ML estimates for real and hypothetical materials (not first-principles results)

We ran ML-DFT (r2SCAN) on SnCoU (Pnma) and found that its modulus of rigidity (G) is 42.2 GPa.
We ran ML-DFT (r2SCAN) on a dilute Sr impurity in titanium (P6/mmm) and found that its impurity solution energy relative to its pure element is 3.41 eV.
When amorphous arsenic-antimony-tellurium-selenium (14 at.% As, 20 at.% Sb, 49 at.% Te and 17 at.% Se) is calculated with ML-r2SCAN+D3 (remark: a learned potential made the glass), the ΔEf is 0.02 eV per atom.
We ran ML-r2SCAN+rVV10 on MgNa₂O₂ (Ibam) and found that its me* is 0.41 mₑ.